Estimates, from a fitted model

For each compound: ML-estimated average volume per atom [Å³/atom]; ML-estimated thermal conductivity [W/(cm K)]
Ho4 Ir7 P6 | 15.98 0.072
C2 Ce1 Fe2 | 12.35 0.068
C1 Mg3 Rh2 | 14.75 0.19
H7S2INClO4 | 13.26 0.009
LiTe3O6F | 14.54 0.012
Ca2 Mo1 Ni1 O6 [P21/c, No. 14] | 11.39 0.027
Zr2ZnH5 | 9.17 0.19
Ni1 O6 Te1 Ti1 | 10.82 0.056